Estimates, from a fitted model

By comparison, the ML-estimated lattice parameter c of Zr<sub>1.8</sub>PPt<sub>0.2</sub> (No. 140) is 5.73 Å.
By comparison, the ML-estimated lattice parameter c of LaPd2.31Ge1.69 (P4/nmm) is 7.75 Å.
By comparison, the ML-estimated lattice parameter c of CoMn<sub>2</sub>O<sub>6</sub>W (No. 146) is 9.13 Å.